Predictions of a model fitted to DFT for materials that may not exist

With ML-r2SCAN and PBEsol+U, we obtain for Si5C2F12 (space group P-1) a static dielectric constant of 3.62.
With ML-r2SCAN and r2SCAN+rVV10, we obtain for CdSb2Se4 (space group C2/m) a static dielectric constant of 36.0.
With ML-r2SCAN+rVV10 and HSE06, we obtain for Cr3Sb2F18 (space group #14) a static dielectric constant of 5.10.
With ML-r2SCAN+U and HSE06, we obtain for Mn3(LaO3)2 (space group Pnnm) a static dielectric constant of 25.2.
Calculations on YLaTe3 (space group #63) with ML-r2SCAN and r2SCAN+rVV10 yield a static dielectric constant of 18.9.
Calculations on In2Ca3P4 (space group #58) with ML-r2SCAN meta-GGA yield a static dielectric constant of 18.3.
Calculations on FeSrSi2O6 (space group #61) with ML-r2SCAN+U and HSE06 yield a static dielectric constant of 8.2.
Calculations on WMgYLiN4 (space group #33) with ML-r2SCAN meta-GGA yield a static dielectric constant of 10.8.
Calculations on NiTbSb (space group #216) with ML-r2SCAN meta-GGA yield a static dielectric constant of 20.1.
With ML-r2SCAN and HSE06, we obtain for CuGaS2O8 (space group #12) a static dielectric constant of 6.9.
Calculations on magnesium orthogermanate (space group #65) with ML-r2SCAN meta-GGA yield a static dielectric constant of 8.9.
With ML-r2SCAN+U and HSE06, we obtain for VAs2O6 (space group #4) a static dielectric constant of 9.7.